Machine-learning estimates, not calculations

{"formula": "Pm-3m CoGa(110) on Pnnm CrB4(100)", "xc": "surrogate r²SCAN+rVV10", "work per unit area to separate the interface into two free surfaces [J/m2]": 3.84}